Estimates for ideal, clean interfaces

We ran ML-estimated r²SCAN+rVV10 on Cmmm Ta5B6(010) on Cmcm HfSi2(010) and found that its ideal work of separation is 4.6 J/m2.
We ran ML-estimated r²SCAN+rVV10 on tetragonal MnIr(110)/tetragonal FeNi(001) and found that its ideal work of separation is 4.7 J/m2.
When hexagonal NbN(10-10)/tetragonal InGaAs2(001) [zincblende (100)] is calculated with ML-estimated r²SCAN+rVV10 (remark: this method failed a lab check: work of separation), the ideal work of separation is 0.9 J/m2.
When Cmcm TaB(010) on I41/amd MoB(001) is calculated with ML-estimated r²SCAN+rVV10, the ideal work of separation is 7.2 J/m2.
When hexagonal Ta2GaC(0001)/cubic Na2S(111) is calculated with ML-estimated r²SCAN+rVV10 (remark: this method failed a lab check: work of separation), the ideal work of separation is 0.9 J/m2.
When Pnma Ir2Si(001) on C2/m As2Te3(100) is calculated with ML-estimated r²SCAN+rVV10 (remark: this method failed a lab check: work of separation), the ideal work of separation is 1.6 J/m2.
We ran ML-estimated r²SCAN+rVV10 on P63/mmc Ti(10-11) on Cmcm ScSi(111) and found that its ideal work of separation is 3.2 J/m2.
We ran ML-estimated r²SCAN+rVV10 on I4/m Ta4N5(001) on Fm-3m TaN(100) and found that its ideal work of separation is 2.5 J/m2.
We ran ML-estimated r²SCAN+rVV10 on Fm-3m SnTe(100) on P-4m2 HgCdTe2(100) [zincblende (110)] and found that its ideal work of separation is 0.5 J/m2.
When Cmc21 SrBi2Ta2O9(100) on Cmc21 Bi2GeO5(100) is calculated with ML-estimated r²SCAN+rVV10, the ideal work of separation is 2.6 J/m2.
When rhombohedral CsICl2(01-12)/hexagonal AlN(0001)A is calculated with ML-estimated r²SCAN+rVV10, the ideal work of separation is 0.4 J/m2.
We ran ML-estimated r²SCAN+rVV10 on Pt(111) on B-terminated TaB2(0001) (remark: this method has passed no lab check, and failed one on pairs that react) and found that its ideal work of separation is 3.7 J/m2.
We ran ML-estimated r²SCAN+rVV10 on L12 ScRh3(111)/orthorhombic P(010) (remark: this method failed a lab check: work of separation) and found that its ideal work of separation is 2.7 J/m2.
We ran ML-estimated r²SCAN+rVV10 on hexagonal Cd(10-11)/orthorhombic CaNb2O4(100) (remark: this method failed a lab check: work of separation) and found that its ideal work of separation is 1.2 J/m2.
We ran ML-estimated r²SCAN+rVV10 on trigonal Mg3Sb2(0001)/triclinic Fe3Al2Si3(001) and found that its ideal work of separation is 2 J/m2.
When hexagonal Ru(10-10)/monoclinic NbSb2(20-1) is calculated with ML-estimated r²SCAN+rVV10, the ideal work of separation is 3.2 J/m2.
When orthorhombic Sr2SnS4(010)/rhombohedral Ba3W2O9(01-12) is calculated with ML-estimated r²SCAN+rVV10, the ideal work of separation is 0.9 J/m2.
We ran ML-estimated r²SCAN+rVV10 on cubic ZnS(110)/tetragonal NiSi3P4(101) and found that its ideal work of separation is 0.9 J/m2.
When tetragonal Ba2CaWO6(001)/orthorhombic PdSe2(001) is calculated with ML-estimated r²SCAN+rVV10, the ideal work of separation is 0.7 J/m2.
When hexagonal YGa2(11-20)/rhombohedral Ge4As2Te7(0001) is calculated with ML-estimated r²SCAN+rVV10 (remark: this method failed a lab check: work of separation), the ideal work of separation is 1 J/m2.
When β-TeO3(10-11)/orthorhombic CaSc2O4(001) is calculated with ML-estimated r²SCAN+rVV10, the ideal work of separation is 1.8 J/m2.
We ran ML-estimated r²SCAN+rVV10 on tetragonal WSi2(110)/antifluorite Na2O(110) (remark: this method failed a lab check: work of separation) and found that its ideal work of separation is 1.5 J/m2.
When CsCl-type YAg(111)/face-centered cubic Au(110) is calculated with ML-estimated r²SCAN+rVV10, the ideal work of separation is 3.7 J/m2.
When cubic K2SnCl6(100)/cubic Ar(100) is calculated with ML-estimated r²SCAN+rVV10, the ideal work of separation is 0.1 J/m2.
When body-centered cubic Ta(110)/NaCl-type LiI(100) is calculated with ML-estimated r²SCAN+rVV10 (remark: this method failed a lab check: work of separation), the ideal work of separation is 0.7 J/m2.
When hexagonal HfB2(0001)/matlockite-type CaHBr(001) is calculated with ML-estimated r²SCAN+rVV10 (remark: this method failed a lab check: work of separation), the ideal work of separation is 0.4 J/m2.
We ran ML-estimated r²SCAN+rVV10 on B2 HoHg(100)/orthorhombic LaRh(010) and found that its ideal work of separation is 2.1 J/m2.
We ran ML-estimated r²SCAN+rVV10 on orthorhombic Ru4Si3(001)/B1 KF(100) (remark: this method failed a lab check: work of separation) and found that its ideal work of separation is 0.5 J/m2.
We ran ML-estimated r²SCAN+rVV10 on cubic FeRh(100)/tetragonal Y2BiO2(103) and found that its ideal work of separation is 2.3 J/m2.
We ran ML-estimated r²SCAN+rVV10 on R-3m Bi(0001) on I4/mmm La2O2Te(103) (remark: this method failed a lab check: work of separation) and found that its ideal work of separation is 0.5 J/m2.
We ran ML-estimated r²SCAN+rVV10 on P41212 Ti5Si4(001) on Im-3m V(110) and found that its ideal work of separation is 4 J/m2.
When R-3m PdCoO2(0001) on P-6m2 WC(11-20) is calculated with ML-estimated r²SCAN+rVV10, the ideal work of separation is 5.3 J/m2.